Estimates from a network trained on simulations for known or invented materials (not calculations).

Crystal & Theory & Remark & Formation energy [eV/atom] \\
\hline
melt-quenched amorphous strontium silicon tantalum zirconium oxide (Sr0.45Si0.24Ta0.17Zr0.14O1.635) & ML-r2SCAN+rVV10 & a learned potential made the glass & -3.30 \\
melt-quenched amorphous Ge-Sb-Co-Se (24 at.% Sb, 16 at.% Co and 10 at.% Se, balance Ge) & ML-r2SCAN+rVV10 & a learned potential made the glass & 0.06 \\
melt-quenched amorphous Ba25.1Li18.5B6Si4.9O30N15.5 & ML-r2SCAN+rVV10 & a learned potential made the glass & -2.12 \\
melt-quenched amorphous Y-Si-O (cation ratio Y:Si = 89:11) & ML-r2SCAN+rVV10 & a learned potential made the glass & -3.75 \\
melt-quenched amorphous Si-Al-Na-O (cation ratio Si:Al:Na = 84:8:8) & ML-r2SCAN+rVV10 & a learned potential made the glass & -2.96 \\
melt-quenched amorphous aluminum titanium strontium oxide (Al0.5Ti0.42Sr0.08O1.67) & ML-r2SCAN+rVV10 & a learned potential made the glass & -3.28 \\
amorphous Fe39Ta30B17Mo14 & ML-r²SCAN & a learned potential made the glass & 0.05 \\
amorphous Al58Hf42 oxide & ML-r2SCAN+rVV10 & a learned potential made the glass & -3.46 \\
melt-quenched amorphous zirconium titanium lithium oxide (Zr0.75Ti0.2Li0.05O1.925) & ML-r2SCAN+rVV10 & a learned potential made the glass & -3.56 \\
amorphous Ni48Hf24Al16Y12 oxide & ML-r2SCAN+rVV10 & a learned potential made the glass & -2.87 \\
melt-quenched amorphous hafnium lanthanum silicon oxide (Hf0.68La0.19Si0.13O1.905) & ML-r2SCAN+rVV10 & a learned potential made the glass & -3.66 \\
melt-quenched amorphous B-W-Ir-Al (40 at.% W, 9 at.% Ir and 6 at.% Al, balance B) & ML-r²SCAN & a learned potential made the glass & -0.02 \\
melt-quenched amorphous boron aluminum tin germanium oxide (B0.63Al0.22Sn0.08Ge0.07O1.575) & ML-r2SCAN+rVV10 & a learned potential made the glass & -2.50 \\
a-Fe-Co-B (32 at.% Co and 22 at.% B, balance Fe) & ML-r²SCAN & a learned potential made the glass & 0.01 \\
melt-quenched amorphous Te-Si-Ge (38 at.% Si and 20 at.% Ge, balance Te) & ML-r2SCAN+rVV10 & a learned potential made the glass & 0.10 \\
amorphous Si81B11Al8 oxynitride with 49% N & ML-r2SCAN+rVV10 & a learned potential made the glass & -1.91 \\
melt-quenched amorphous Ge-As-Se (28 at.% As and 28 at.% Se, balance Ge) & ML-r2SCAN+rVV10 & a learned potential made the glass & 0.00 \\
a-Fe-Co-P (11 at.% Co and 7 at.% P, balance Fe) & ML-r²SCAN & a learned potential made the glass & 0.03 \\
amorphous Al71Y29 oxynitride with 33% N & ML-r2SCAN+rVV10 & a learned potential made the glass & -2.72 \\
amorphous Si50Nb28Al15Hf7 oxide & ML-r2SCAN+rVV10 & a learned potential made the glass & -2.99 \\
melt-quenched amorphous IGTO (In:Sn:Ga = 61:30:9) & ML-r2SCAN+rVV10 & a learned potential made the glass & -1.79 \\
melt-quenched amorphous Si31.5Ba2.3Al1.9B1.9O45.6N16.9 & ML-r2SCAN+rVV10 & a learned potential made the glass & -2.39 \\
melt-quenched amorphous Sb-S-Si-Ge (31 at.% S, 15 at.% Si and 4 at.% Ge, balance Sb) & ML-r2SCAN+rVV10 & a learned potential made the glass & -0.18 \\
melt-quenched amorphous Al23.3Si17.6O36.6N22.4 & ML-r2SCAN+rVV10 & a learned potential made the glass & -2.32 \\
melt-quenched amorphous (B0.55La0.45)2O3 & ML-r2SCAN+rVV10 & a learned potential made the glass & -3.21 \\
melt-quenched amorphous Se-Sb-La-As (27 at.% Sb, 23 at.% La and 5 at.% As, balance Se) & ML-r2SCAN+rVV10 & a learned potential made the glass & -0.94 \\
amorphous Ga44Ta33In12Mo11 oxide & ML-r2SCAN+rVV10 & a learned potential made the glass & -2.42 \\
melt-quenched amorphous SiN0.299 (2.981 g/cm3) & ML-r2SCAN+rVV10 & a learned potential made the glass & -0.16 \\
melt-quenched amorphous La-Ga-Si-O (cation ratio La:Ga:Si = 76:14:10) & ML-r2SCAN+rVV10 & a learned potential made the glass & -3.46 \\
melt-quenched amorphous silicon lanthanum boron oxide (Si0.65La0.28B0.07O1.825) & ML-r2SCAN+rVV10 & a learned potential made the glass & -3.18 \\
amorphous C62B27Si11 at 2.049 g/cm³ & ML-r2SCAN+rVV10 & a learned potential made the glass & 0.46 \\
melt-quenched amorphous Se-Te-Ge (21 at.% Te and 10 at.% Ge, balance Se) & ML-r2SCAN+rVV10 & a learned potential made the glass & 0.02 \\